1. amorphous titanium silicon lanthanum yttrium oxide (Si/(Ti+Si+La+Y) = 0.33, La/(Ti+Si+La+Y) = 0.05, Y/(Ti+Si+La+Y) = 0.04): an ML model of a learned potential density 3.68 g/cm³
2. amorphous Si80Sr20 oxide: an ML model of a learned potential density 2.69 g/cm³
3. amorphous Sb78Y16Al6 oxide: an ML model of a learned potential density 4.50 g/cm³
4. amorphous Si46Sr29Ta25 oxynitride with 32% N: an ML model of a learned potential density 4.74 g/cm³
5. amorphous silicon aluminum strontium oxide (Si0.76Al0.19Sr0.05O1.855): an ML model of a learned potential density 2.38 g/cm³
6. amorphous Ge53Si19S28: an ML model of a learned potential density 3.69 g/cm³
7. a-As-Se-Ge-Ga (43 at.% Se, 8 at.% Ge and 6 at.% Ga, balance As): an ML model of a learned potential density 4.42 g/cm³
8. amorphous aluminum magnesium tantalum silicon oxide (Mg/(Al+Mg+Ta+Si) = 0.14, Ta/(Al+Mg+Ta+Si) = 0.11, Si/(Al+Mg+Ta+Si) = 0.03): an ML model of a learned potential density 3.74 g/cm³
9. a-Se-S (23 at.% S, balance Se): an ML model of a learned potential density 3.61 g/cm³
10. a-LaSiON (26.4 at.% La, 13 at.% Si, 50.3 at.% O and 10.3 at.% N): an ML model of a learned potential density 5.34 g/cm³
11. amorphous silicon aluminum lanthanum oxide (Al/(Si+Al+La) = 0.2, La/(Si+Al+La) = 0.15): an ML model of a learned potential density 2.95 g/cm³
12. amorphous Si78Sc22 oxynitride with 38% N: an ML model of a learned potential density 2.86 g/cm³
13. amorphous Sb87Sr8Ti5 oxynitride with 39% N: an ML model of a learned potential density 5.06 g/cm³
14. a-S-Ge-Ga-Se (30 at.% Ge, 13 at.% Ga and 8 at.% Se, balance S): an ML model of a learned potential density 3.55 g/cm³
15. a-Se-S-Ge-Sb (15 at.% S, 8 at.% Ge and 5 at.% Sb, balance Se): an ML model of a learned potential density 3.90 g/cm³
16. a-SiLaAlON (25 at.% Si, 7.9 at.% La, 6.7 at.% Al, 36.8 at.% O and 23.5 at.% N): an ML model of a learned potential density 3.68 g/cm³
17. a-Te-Sb-Se (34 at.% Sb and 13 at.% Se, balance Te): an ML model of a learned potential density 5.90 g/cm³
18. a-As-Te-Ge-Se-Si (28 at.% Te, 17 at.% Ge, 14 at.% Se and 11 at.% Si, balance As): an ML model of a learned potential density 4.61 g/cm³
19. amorphous Si27.6Al4.1Y2.8O65.5: an ML model of a learned potential density 2.44 g/cm³
20. amorphous gallium tantalum oxide (Ta/(Ga+Ta) = 0.38): an ML model of a learned potential density 5.44 g/cm³
21. amorphous As23Se44Ge33: an ML model of a learned potential density 4.45 g/cm³
22. amorphous As18Ge6S69Te7: an ML model of a learned potential density 2.85 g/cm³
23. a-SiScON (33.4 at.% Si, 4.6 at.% Sc, 39.1 at.% O and 23 at.% N): an ML model of a learned potential density 2.72 g/cm³
24. a-Te-Ge-Si (25 at.% Ge and 14 at.% Si, balance Te): an ML model of a learned potential density 4.85 g/cm³